Machine-learning estimates, not calculations

K$_{2}$SnCl$_{6}$(100) covered by Mo$_{3}$Ge(100)
functional: ML-r²SCAN+rVV10
remark: this method failed a lab check: work of separation
work of separation: 1.3 J/m²

CuZn(110)/YSi(111) interface
functional: ML-r²SCAN+rVV10
remark: this method has passed no lab check, and failed one on pairs that react
work of separation: 2.11 J/m²